ML-DFT (r2SCAN) predicts that Lu<sub>2</sub>O<sub>2</sub>Te (Pnma, no. 62) has an electron band mass of 1.51 m_e.
ML-r2SCAN+rVV10 predicts that Al<sub>2</sub>CF<sub>2</sub> (R-3m, no. 166) has an electron band mass of 0.52 m_e.